Output of a DFT surrogate for real and hypothetical materials (not calculations):

ZnSO4 (space group C222_1) | ML-r²SCAN | electronic part of the relative permittivity at the r²SCAN level: 2.4